# Approximate values from a learned model for materials that may not exist (not calculations)

Crystal  Symmetry  Case  Method  Remark  Result
orthorhombic IrGe(001)/palmierite-type Ba3P2O8(01-15) contact, fit 2  -  -  ML-r2SCAN+rVV10 with HSE06 band edges  this method failed a lab check  n-type barrier height 3.05 eV
Sn4CaSr  F-43m  -  ML-r²SCAN  -  shear modulus 20.0 GPa
Fe13Ni3P6W3O42  P-3m1  (10-11) surface, from the bulk band edges  ML-r2SCAN+U  -  E_vac − E_VBM 5.79 eV
P-4m2 AlInP2(100) [zincblende (110)] on C2/c Nb2O5(111)  -  -  ML-r2SCAN+rVV10  this method failed a lab check  work of separation per unit area 1.02 J m⁻²
InMoO4H  P-1  missing H atom  ML-HSE06  further charges may be stable  trap level Et − Ev (0/1-) 1.78 eV
Ag3Sn on GaN(0001)  -  -  ML-r2SCAN with HSE06 band edges  this method failed a lab check  n-type barrier height 0.79 eV
AuIr4Sm4Li  P4mm  (001) surface  ML-r²SCAN  -  E_vac − EF 3.85 eV
CaZn2Sb2  P-3m1  (0001) surface  ML-r2SCAN+rVV10  -  γ_surf 0.47 J m⁻²
Li5NbO5  P-1  neutral O vacancy, O-rich  ML-r²SCAN  -  E_f 6.39 eV
BeAs2  C2/c  (11-1) surface, from the bulk band edges  ML-r²SCAN  -  E_vac − E_VBM 4.87 eV
BeAg2SiTe4  I-42m  -  ML-r2SCAN+rVV10  -  average lattice thermal conductivity κL at 300 K without isotope scattering (Boltzmann transport equation, r2SCAN) 1.85 W/m-K
In0.8125Ga0.1875As0.375P0.625/Hg0.625Cd0.375S0.75Se0.25 on InP(110)  -  -  ML-HSE06+SOC  this method failed a lab check  valence band discontinuity ΔEv (positive if higher in In0.8125Ga0.1875As0.375P0.625) 0.35 eV
Bi  R-3m  isolated Au impurity  ML-r2SCAN+rVV10  -  solution enthalpy referenced to the pure solute element 0.82 eV
melt-quenched amorphous Fe0.45B0.55  -  -  ML-r²SCAN  a learned potential made the glass; the modulus is about 15% above a fully relaxed glass's  Young's modulus 245 GPa
AuFrCl4  C2/c  -  ML-r2SCAN and r2SCAN+rVV10  -  ε(0) 5.10
amorphous SiO2/HfO2 interface modified by an oxide layer of 75 at.% P and 25 at.% Po on a cation basis  -  -  ML-r²SCAN  a learned potential made the glass; this method failed a lab check; the HfO2 is largely crystalline  ΔVT -1.000 V